H3LaS3 (P63/m) | ML-r2SCAN shifted to the HSE06 gap | optical anisotropy Δn in the long-wavelength limit 0.031
Ga3Hf3PbPt3Rh4 (P-3m1) | ML-r2SCAN | CIELAB lightness L* 73.9